Learned estimates of DFT results (not calculations):

When BaAu3Ge (P4/nmm) is calculated with ML-DFT-r2SCAN, the bulk resistivity at room temperature is 71 μΩ cm. We ran ML-DFT-r2SCAN on HfSi (I-4m2) and found that its bulk resistivity at room temperature is 22 μΩ cm. When TlNi5O8 (F-43m) is calculated with ML-DFT-r2SCAN, the bulk resistivity at room temperature is 72 μΩ cm. We ran ML-DFT-r2SCAN on CaLa3Th3MgN8 (Pm) and found that its bulk resistivity at room temperature is 60 μΩ cm. When NbNi3 (I4/mmm) is calculated with ML-DFT-PBEsol, the bulk resistivity at room temperature is 10 μΩ cm. We ran ML-PBEsol+SOC on Y5HfN4 (C2/m) and found that its bulk resistivity at room temperature is 52 μΩ cm. We ran ML-DFT-r2SCAN on BaRhAg2In4 (R-3m) and found that its bulk resistivity at room temperature is 23 μΩ cm. When CaAu3In3 (Pmmn) is calculated with ML-PBEsol+SOC, the bulk resistivity at room temperature is 22 μΩ cm.